Estimates, from a fitted model

# ML-estimated formation enthalpy [eV/atom]; ML-estimated melting point [K]; ML-estimated Vickers hardness [gigapascals]; ML-estimated atomic volume [Å³]
EuO3Zn (#62), -2.51 1705 7.7 12.0
SbZn2, -0.04 672 1.81 22
Cs2O4W, -2.35 1103 1.59 23
CdI10Sn2, -0.47 493 0.72 43
ErGa4, -0.43 997 3.05 18.9
Sr3Be2Br10, -2.02 821 0.66 31
Co2In3, -0.03 1138 5.3 17.6
H3K2O12P3Zn2 (#14), -2.18 921 3.34 12.1
NbAgSe3, -0.65 1262 1.96 21
HfGe0.92Se0.25Te0.75, -0.87 1821 4.05 21
Cd3O4, -1.10 1276 4.30 13.5
K4F5O17 (P-1), -0.95 408 0.98 15.1
Co3O11TeZr3, -2.46 1793 7.5 12.1
Cd2Se7V2 (#2), -0.61 1015 1.93 24
I3Sc, -1.40 1009 1.03 38
Al2Br8Eu, -1.67 596 0.87 34